Neural-network predictions

With ML-r²SCAN+rVV10 with HSE06 band edges, we obtain for a Cr_Cu center in CuSbSe₂ [No. 62] (in the growth that favours it most) (remark: further charges may be stable) a defect formation energy with EF halfway between the VBM and CBM of 1.60 eV.
With an ML model of the study of a defect (r²SCAN+rVV10, against HSE06's band edges), we obtain for a Sᵢ center in PdSiSe₃ [No. 12] (remark: further charges may be stable) a defect formation enthalpy at mid-gap EF under the growth conditions most favourable to the defect of 2.03 eV.
Calculations on Pa vacancy in Cs3Ac3PaS8 [R-3m] (in the growth that favours it most) with ML-r²SCAN+rVV10 with HSE06 band edges (remark: further charges may be stable) yield a defect formation energy with EF halfway between the VBM and CBM of 2.00 eV.
With ML-r²SCAN with HSE06 band edges, we obtain for a Hᵢ center in LiBO₂ [No. 122] (in the growth that favours it most) (remark: further charges may be stable) a defect formation energy with EF halfway between the VBM and CBM of 3.05 eV.
Calculations on interstitial Cu in ZnCr2O7 [P21] (in the growth that favours it most) with ML-r²SCAN with HSE06 band edges (remark: further charges may be stable) yield a defect formation energy with EF halfway between the VBM and CBM of 0.21 eV.
With ML-r²SCAN with HSE06 band edges, we obtain for a K_Mg center in MgCu₂SiSe₂S₂ [No. 42] (in the growth that favours it most) (remark: further charges may be stable) a defect formation energy with EF halfway between the VBM and CBM of 0.80 eV.
Calculations on a Va_S center in Tl₃YAc₂S₆ (thallium yttrium actinium sulfide) [No. 12] (in the growth that favours it most) with ML-r²SCAN+rVV10 with HSE06 band edges (remark: further charges may be stable) yield a defect formation energy with EF halfway between the VBM and CBM of 2.73 eV.
With ML-r²SCAN with HSE06 band edges, we obtain for W on Mg's site in MgSnW2O8 [P2/c] (in the growth that favours it most) (remark: further charges may be stable) a defect formation energy with EF halfway between the VBM and CBM of 1.35 eV.
With ML-r²SCAN with HSE06 band edges, we obtain for an Oᵢ center in FrAs₄O₆I [No. 191] (in the growth that favours it most) (remark: further charges may be stable) a defect formation energy with EF halfway between the VBM and CBM of 1.50 eV.
With ML-r²SCAN+rVV10 with HSE06 band edges, we obtain for a Ni_Mg center in ordered MgBr₀.₅Cl₁.₅ [No. 166] (in the growth that favours it most) (remark: further charges may be stable) a defect formation energy with EF halfway between the VBM and CBM of 0.36 eV.
With ML-r²SCAN with HSE06 band edges, we obtain for a Va_Fe center in Al₂Ir₂Fe₂TiZr [No. 15] (in the growth that favours it most) (remark: further charges may be stable) a defect formation energy with EF halfway between the VBM and CBM of 0.06 eV.
With ML-r²SCAN with HSE06 band edges, we obtain for an Oᵢ center in Sc₄Al₂O₉ (scandium aluminum oxide) [No. 14] (in the growth that favours it most) (remark: further charges may be stable) a defect formation energy with EF halfway between the VBM and CBM of 1.10 eV.
With an ML model of the study of a defect (r²SCAN, against HSE06's band edges), we obtain for a Mgᵢ center in CdCu₂GeSeS₃ [No. 8] (remark: further charges may be stable) a defect formation enthalpy at mid-gap EF under the growth conditions most favourable to the defect of 2.74 eV.
Calculations on K vacancy in K2MgS2 [Ibam] (in the growth that favours it most) with ML-r²SCAN+rVV10 with HSE06 band edges (remark: further charges may be stable) yield a defect formation energy with EF halfway between the VBM and CBM of 0.17 eV.
With ML-r²SCAN with HSE06 band edges, we obtain for Sb on O's site in ZnZrNb2O8 [P2] (in the growth that favours it most) (remark: further charges may be stable) a defect formation energy with EF halfway between the VBM and CBM of 1.99 eV.
With ML-r²SCAN+rVV10 with HSE06 band edges, we obtain for a N_Se center in BiSbSe₃ [No. 62] (in the growth that favours it most) (remark: further charges may be stable) a defect formation energy with EF halfway between the VBM and CBM of 2.68 eV.
Calculations on a Znᵢ center in Cs₂CdZn₅O₇ (cesium cadmium zinc oxide) [No. 31] (in the growth that favours it most) with ML-r²SCAN with HSE06 band edges (remark: further charges may be stable) yield a defect formation energy with EF halfway between the VBM and CBM of 1.11 eV.
With ML-r²SCAN with HSE06 band edges, we obtain for a Ge_Bi center in intermetallic SrMg₂Bi₂ [No. 139] (in the growth that favours it most) (remark: further charges may be stable) a defect formation energy with EF halfway between the VBM and CBM of 0.35 eV.
With an ML model of the study of a defect (r²SCAN, against HSE06's band edges, with one trapped carrier's self-interaction removed), we obtain for vanadium substituting for Ti in Sr₄Ti₃O₁₀ (strontium titanium oxide) [No. 139] (remark: further charges may be stable) a defect formation enthalpy at mid-gap EF under the growth conditions most favourable to the defect of -0.50 eV.
Calculations on a Clᵢ center in SbAs₃Se₆ [No. 11] (in the growth that favours it most) with ML-r²SCAN+rVV10 with HSE06 band edges (remark: further charges may be stable) yield a defect formation energy with EF halfway between the VBM and CBM of 1.11 eV.
Calculations on an Au_C center in KSCN [No. 57] (in the growth that favours it most) with ML-r²SCAN with HSE06 band edges (remark: further charges may be stable) yield a defect formation energy with EF halfway between the VBM and CBM of 2.49 eV.
Calculations on a Cl_Se center in RbErZnSe₃ (rubidium erbium zinc selenide) [No. 63] with an ML model of the study of a defect (r²SCAN+rVV10, against HSE06's band edges) (remark: further charges may be stable) yield a defect formation enthalpy at mid-gap EF under the growth conditions most favourable to the defect of 0.64 eV.
With ML-r²SCAN with HSE06 band edges, we obtain for a F_N center in SrSiN₂ [No. 14] (in the growth that favours it most) (remark: further charges may be stable) a defect formation energy with EF halfway between the VBM and CBM of 1.91 eV.
With ML-r²SCAN+rVV10 with HSE06 band edges, we obtain for a Va_Sb center in SnAlGeSb [No. 160] (in the growth that favours it most) (remark: further charges may be stable) a defect formation energy with EF halfway between the VBM and CBM of 1.97 eV.
With ML-r²SCAN with HSE06 band edges, we obtain for a Mg_Ge center in ordered Ge₀.₄₃₇₅Si₀.₅₆₂₅ [No. 6] (in the growth that favours it most) (remark: further charges may be stable) a defect formation energy with EF halfway between the VBM and CBM of 1.99 eV.
Calculations on a Ge_Sb center in BaMg₂Sb₂ (barium magnesium antimonide) [No. 164] (in the growth that favours it most) with ML-r²SCAN+rVV10 with HSE06 band edges (remark: further charges may be stable) yield a defect formation energy with EF halfway between the VBM and CBM of 0.61 eV.
Calculations on a Pd_Al center in chalcopyrite AlLiTe₂ with an ML model of the study of a defect (r²SCAN, against HSE06's band edges, with one trapped carrier's self-interaction removed) (remark: further charges may be stable) yield a defect formation enthalpy at mid-gap EF under the growth conditions most favourable to the defect of 1.62 eV.
Calculations on a Va_Ge center in ZnGe₄Se₅ [No. 160] (in the growth that favours it most) with ML-r²SCAN+rVV10 with HSE06 band edges (remark: further charges may be stable) yield a defect formation energy with EF halfway between the VBM and CBM of -0.54 eV.
Calculations on a Va_Be center in Be₂CuBS₄ [No. 26] (in the growth that favours it most) with ML-r²SCAN+rVV10 with HSE06 band edges (remark: further charges may be stable) yield a defect formation energy with EF halfway between the VBM and CBM of -0.16 eV.
With ML-r²SCAN with HSE06 band edges, we obtain for Ag on Bi's site in ErBi2O4Cl [P4/mmm] (in the growth that favours it most) (remark: further charges may be stable) a defect formation energy with EF halfway between the VBM and CBM of 1.68 eV.
Calculations on a C_O center in alpha-Li₃BO₃ (in the growth that favours it most) with ML-r²SCAN with HSE06 band edges (remark: further charges may be stable) yield a defect formation energy with EF halfway between the VBM and CBM of 3.83 eV.
Calculations on a Va_Mg center in SrMg₂P₂ (strontium magnesium phosphide) [No. 18] (in the growth that favours it most) with ML-r²SCAN with HSE06 band edges (remark: further charges may be stable) yield a defect formation energy with EF halfway between the VBM and CBM of 1.81 eV.